A fitted model's guesses for real and hypothetical materials

We ran ML-DFT-r2SCAN on a (10-11)-oriented surface of hexagonal Mg2PtSi in P6_3/mmc, #194 and found that its specific surface energy is 1.16 J/m².

We ran ML-r2SCAN+rVV10 on a (100)-oriented surface of orthorhombic ZrMnGe2 in Pnma, #62 and found that its specific surface energy is 1.75 J/m².